Estimates for ideal, clean interfaces

Mo₃B₂(100) on NaH(100) by surrogate r²SCAN+rVV10 (remark: this method failed a lab check: work of separation) → work of separation 1.4 J/m²
NbSb₂(101̄) on Ag₂F(101̄0) by surrogate r²SCAN+rVV10 → work of separation 1.1 J/m²
ZrRh₃(110) on Si(110) by surrogate r²SCAN+rVV10 (remark: this method failed a lab check: work of separation) → work of separation 4.9 J/m²
WB(112) on LiGa(100) by surrogate r²SCAN+rVV10 → work of separation 2.7 J/m²
Ta₂N(0001) on Nb₄AlC₃(0001) by surrogate r²SCAN+rVV10 → work of separation 5.7 J/m²
AgScSe₂(101̄2) on LaCuO₂(011̄2) by surrogate r²SCAN+rVV10 → work of separation 0.9 J/m²
P-3m1 Ag2F(10-10) on R-3m PdCoO2(01-12) by surrogate r²SCAN+rVV10 → work of separation 1.4 J/m²
CaTi₂O₄(010) on 1T'-MoTe₂(001) by surrogate r²SCAN+rVV10 → work of separation 0.9 J/m²
ThSe(100) on PtCoO₂(011̄2) by surrogate r²SCAN+rVV10 → work of separation 3.2 J/m²
Ag(001)/MoC(101̄1) (tungsten carbide structure) stack by surrogate r²SCAN+rVV10 (remark: this method has passed no lab check, and failed one on pairs that react) → work of separation 2.3 J/m²
Fm-3m YSe(100) on P4/mmm PdHg(101) by surrogate r²SCAN+rVV10 → work of separation 1.6 J/m²
Sr₂Ge(001) on Sr₂B₂O₅(001) by surrogate r²SCAN+rVV10 → work of separation 0.9 J/m²
Ag₂F(101̄0) on BaSiO₃(001) by surrogate r²SCAN+rVV10 (remark: this method failed a lab check: work of separation) → work of separation 1.1 J/m²
ScNi₂(111) on Li(110) by surrogate r²SCAN+rVV10 → work of separation 2.2 J/m²
MnPt(001) on HoTl(110) by surrogate r²SCAN+rVV10 → work of separation 2.8 J/m²